Ba2V2TeO9 (P-1) (at 300 K) was studied in ML-DFT (r2SCAN), where its isotopically pure lattice thermal conductivity equals 1.13 W/(m K).
Within ML-DFT (r2SCAN), a crystalline NbRe gate electrode on a-SiO2 (remark: a learned potential made the glass; this method failed a lab check) is found to have an effective work function of 4.11 eV.